compound; symmetry; theory; states at the Fermi level [per eV per atom]
NdRh3C; Pm-3m; ML-DFT (r2SCAN); 0.137
Sr2InBi2; P4/mbm, No. 127; ML-r²SCAN+rVV10; 0.385